Estimated by a model fitted to DFT

ML-predicted HSE06 gives one Be atom in place of a host Hf atom with the Mg-on-Hf substitution as its nearest neighbour in monoclinic HfO2 in P21/c a fixed-charge binding energy for Be_Hf(0) + Mg_Hf(-2) → Be_Hf–Mg_Hf(-2) of 1.07 eV.
ML-predicted HSE06 predicts that Hf on In's site next to interstitial Be in bixbyite In2O3 has a binding energy for all-neutral constituents of -0.73 eV.
ML-estimated r2SCAN predicts that As(i)^+5 in rock-salt MgO has a migration energy of 3.11 eV.
ML-estimated HSE06 predicts that the N monovacancy and one Y atom in place of a host B atom on neighbouring sites in BN in F-43m has a binding energy (positive if they attract) (Y_B(0) + v_N(+1) → Y_B–v_N(+1)) of 2.81 eV.
estimated HSE06 gives the B_Si-Zr_C complex in 4H-SiC a stabilization energy of the pair in B_Si(-1) + Zr_C(+2) → B_Si–Zr_C(+1) of 2.76 eV.
ML-estimated HSE06 gives a Mo_Ga substitution next to interstitial manganese in beta-Ga2O3 a complex binding energy, Mo_Ga(0) + Mn_i(0) → Mo_Ga–Mn_i(0) of 0.5 eV.
ML-predicted HSE06 predicts that the Mn_i defect adjacent to Ga on the Zr sublattice in monoclinic ZrO2 (remark: shallow levels aren't counted) has a transition level for +1/0 relative to the VBM of 2.94 eV.
surrogate HSE06 predicts that the Y_Zr-Zn_Zr pair in Hf0.5Zr0.5O2 in hafnia's polar orthorhombic form, with Hf and Zr in alternate (001) planes (remark: shallow levels aren't counted) has a E(0/-1) − E_VBM of 0.86 eV.
ML-HSE06 predicts that the I_O substitutional defect in the first coordination shell of a single Be interstitial in wurtzite ZnO has a neutral complex dissociation energy of -0.48 eV.
ML-estimated HSE06 predicts that palladium substituting for silicon next to interstitial sodium in diamond cubic Si in Fd-3m has a stabilization energy of the pair in Pd_Si(-1) + Na_i(+1) + e⁻ → Pd_Si–Na_i(-1) of 0.78 eV.
ML-HSE06 predicts that a complex of substitutional P on the Al site and F substituting for O at nearest-neighbour separation in α-Al2O3 in R-3c has a binding energy at E_F = the valence band's top of -0.78 eV.
estimated HSE06 gives interstitial Na beside Lu substituting for Ge in quartz-type GeO2 a stabilization energy of the pair in Lu_Ge(-1) + Na_i(-1) → Lu_Ge–Na_i(-2) of 0.16 eV.
ML-predicted HSE06 gives one C atom in place of a host Se atom adjacent to one B atom in place of a host Zn atom in zinc-blende ZnSe a binding energy (positive if they attract) (between neutral defects) of 2.63 eV.
estimated HSE06 predicts that interstitial Bi, q = +3 in wurtzite GaN has a migration barrier of 1.62 eV.
ML-HSE06 predicts that the 1NN complex of Zn substituting for Al with an extra N atom between lattice sites in wurtzite AlN (remark: shallow levels aren't counted) has a 0/-1 thermodynamic level (from VBM) of 2.98 eV.
ML-estimated r2SCAN predicts that I atom at an interstitial site, q = -1 in La2O3 (hexagonal) has a migration barrier of 0.91 eV.